At the ML-r²SCAN with HSE06 band edges level, lithium substituting for zinc in ZnSe (space group No. 186) (remark: further charges may be stable) shows an acceptor ionization energy (0/-1) of 0.13 eV.

At the ML-r²SCAN+rVV10 level, a-NbGaTeSe (atomic ratio Nb:Ga:Te:Se = 16:15:42:27) (remark: a learned potential made the glass) shows a ΔEf of -0.37 eV atom⁻¹.

According to ML-r²SCAN+U, a (110) slab of LaFeO3 (space group No. 221) has a valence band maximum below the vacuum level of 5.88 eV.

According to ML-r²SCAN, the interface between largely disordered Ga and a-Al2O3 (remark: a learned potential made the glass; this method failed a lab check) has a metal gate effective work function of 3.96 eV.

According to ML-r²SCAN, TiSnO4 (space group P2/c) (at 300 K) has a lattice contribution to thermal conductivity in the isotopically pure limit of 10.5 W m⁻¹ K⁻¹.

According to ML-HSE, the (21-2) surface of SrZnAs2O7 (space group P21/c) (from the bulk band edges) has a valence band maximum below the vacuum level of 8.74 eV.

At the ML-r²SCAN level, Ba2Sb2O5 (space group No. 14) shows a static dielectric constant ε0 of 21.6.

According to ML-r²SCAN, Ru4TiAl (space group No. 123) has an estimated band gap Eg of 0.00 eV.

According to ML-r²SCAN, a (110) slab of Cu6NbS8 (space group No. 97) has a workfunction of 5.62 eV.

At the ML-r²SCAN level, Y4ZnCr4Ge2 (space group No. 12) shows a bulk modulus of 73 GPa.

At the ML-r²SCAN+rVV10 level, double-layer BiOI (remark: this method failed a lab check) shows a work of adhesion (Wad) of 0.270 J/m2.

According to ML-r²SCAN, quasi-harmonic to first order, In5N4 (space group No. 166) has a direction-averaged linear expansion coefficient αL(300 K) computed with the r2SCAN functional of 10.3 ppm/K.